ML-G0W0 with spin-orbit coupling predicts that Cd20PoS19 in I-4 has a predicted band gap E_g of 1.65 eV.
ML-r2SCAN+rVV10 predicts that P3121 Te(10-10) on P63/mmc Ru(10-11), fit 4 (remark: this method failed a lab check) has an ideal work of separation of 2.89 J m⁻².
ML-r²SCAN predicts that MnInSb in P4/nmm has a room-temperature resistivity of 54 μΩ-cm.
ML-HSE06 on a learned potential's paths predicts that Ca migration by the interstitial mechanism in Ca5NbN5 in Pbcm (charge: 2, path: the easiest) has a migration energy ΔE_m of 0.42 eV.
ML-r²SCAN predicts that non-crystalline B2O3-Al2O3-MgO-SiO2 (14.4 mol% MgO, 10.8 mol% Al2O3 and 5.4 mol% SiO2, balance B2O3) (remark: a learned potential made the glass) has a static dielectric constant of 4.27.
ML-HSE predicts that a substitutional oxygen impurity at the arsenic site in monoclinic As2S3 in P21/c (remark: further charges may be stable) has an acceptor ionization energy (0/1-) of 1.30 eV.
ML-r2SCAN+rVV10 predicts that monolayer WSe2 on Ag(111) has a rigid work of separation of 0.64 J m⁻².
ML-r2SCAN with HSE06 band edges predicts that a substitutional nitrogen impurity at the sulfur site in monoclinic FePS in P21/c (remark: further charges may be stable) has a (1+/0) charge transition level above the VBM of 0.56 eV.
ML-r²SCAN predicts that monoclinic BaSr3Pd8 in C2/c has a shear modulus of 30.1 GPa.
ML-r²SCAN gives trigonal CaTa2O6 in P31m a direction-averaged coefficient of linear thermal expansion (CLTE) at 300 K of 7.6 ppm/°C.
ML-r2SCAN+rVV10 gives amorphous Sb19As6Te44C31 (remark: a learned potential made the glass) a ρ of 5.39 g/cm^3.
ML-r2SCAN+rVV10 on a learned potential's paths gives Ag migration by the vacancy mechanism in AgCu2AsS4 in I-4 (charge: 1, path: the easiest) a migration energy ΔE_m of 0.66 eV.
ML-r2SCAN+U predicts that V2Mo8P2H2O31 in P-1 (remark: without LO-TO splitting) has a highest Γ-point phonon frequency of 2456 cm^-1.
ML-r²SCAN predicts that the (100) surface of Rb6Y3ErIr2S12 in P212121 has a γ_surf of 0.49 J m⁻².
ML-r2SCAN with hybrid band edges predicts that amorphous Hf1Zn1.71N0.19 on InP (remark: a learned potential made the glass; this method failed a lab check) has a conduction band discontinuity ΔE_c (positive if higher in the insulator) of 1.42 eV.
ML-r2SCAN with HSE06's shift gives non-crystalline Nb2O5/SiO2-doped ZrO2 (13 mol% Nb2O5 and 9 mol% SiO2) (remark: a learned potential made the glass; this method failed a lab check) a predicted Tauc gap of 4.48 eV.
ML-r²SCAN gives monoclinic Sn7Mo8TcO32 in C2 a bulk modulus of 79 GPa.
ML-r2SCAN+rVV10 predicts that amorphous Sn80Zn20 oxide (remark: a learned potential made the glass) has a ρ of 6.45 g/cm^3.
an ML model of a dielectric-dependent hybrid + SOC predicts that the potassium niobate/strontium zirconate interface, pseudomorphic on BaSnO3(001) (remark: this method failed a lab check) has a valence band discontinuity ΔE_v (positive if higher in the first layer) of 0.74 eV.
ML-r2SCAN+rVV10 with HSE06 band edges predicts that a substitutional dysprosium impurity at the cadmium site in rhombohedral CdAlAsSe in R3m (remark: further charges may be stable; 4f levels left out) has a (1+/0) charge transition level above the VBM of 2.00 eV.
ML-r2SCAN+rVV10 predicts that the (110) surface of BeHgSi2Sb4 in I-4 has an ionisation energy of 4.86 eV.
ML-evGW0 predicts that tetragonal Na4NpS5 in I4/m has a predicted band gap E_g of 2.11 eV.
ML-r2SCAN with HSE06 band edges gives trivanadium silicide on 4H-SiC(0001) (remark: this method failed a lab check) a Φ_Bn of 0.93 eV.
ML-r2SCAN+rVV10 predicts that Sb(0001) on Mo-ended Mo2B(001) (CuAl2 structure) (remark: this method failed a lab check) has an ideal work of separation of 2.26 J m⁻².